film of copper disulfide on 6H-SiC (0001); ML-r²SCAN; specific interfacial energy: 0.86 J/m^2
film of ditungsten boride on gallium arsenide (001); ML-r²SCAN; specific interfacial energy: 2.08 J/m^2
ScSb on Ga2AsP(001); ML-r²SCAN; specific interfacial energy: 0.36 J/m^2
ZrIr3 on CdSe(10-10); ML-r²SCAN; specific interfacial energy: 0.77 J/m^2
Pd2As on O-terminated diamond(001); ML-r²SCAN; specific interfacial energy: -0.57 J/m^2
film of AuIn$_{2}$ on InGaP$_{2}$ (001); ML-r²SCAN; specific interfacial energy: 0.74 J/m^2
ZrZn on AlGaN2(0001); ML-r²SCAN; specific interfacial energy: -0.02 J/m^2
film of PdSn$_{4}$ on InAlP$_{2}$ (001); ML-r²SCAN; specific interfacial energy: 0.60 J/m^2
film of YIr$_{2}$ on CdZnTe$_{2}$ (001); ML-r²SCAN; specific interfacial energy: 0.42 J/m^2
film of Hf$_{5}$Si$_{3}$ on silicon (111), with segregated Sb; ML-r²SCAN; specific interfacial energy: 1.06 J/m^2
film of Sr$_{5}$Ge$_{3}$ on cadmium telluride (001); ML-r²SCAN; specific interfacial energy: -1.39 J/m^2
film of VPd$_{2}$ on 3C-SiC (001); ML-r²SCAN; specific interfacial energy: 1.22 J/m^2